Estimates, from a fitted model

For each compound: ML-estimated energy gap [eV]; ML-estimated formation enthalpy [eV/atom]; ML-estimated melting point [K]; ML-estimated bulk modulus B [GPa]; ML-estimated Debye temperature θ_D [kelvin]
InS4Au2Cl 1.62, -0.33, 820, 31, 160
CaAl1.2B0.8Si2O8 (P-1, triclinic) 7.68, -3.3, 1700, 110, 670
Ga0.46Sc0.54N 3.18, -1.4, 2100, 170, 610
Sr3AsN 1.21, -1.1, 1700, 55, 310
Na2ZnSn2O6 3.53, -1.9, 1500, 110, 420
Br6Co4Se 2.80, -0.64, 740, 17, 150
Sb3Se4I 1.26, -0.24, 820, 25, 160
Ca0.37Sr1.63ZnSO6 5.73, -2.6, 1500, 90, 420